- Y₂FeSi₄Ru₂Pt [R3̄m]: ML-r2SCAN meta-GGA elastic modulus c33 240 GPa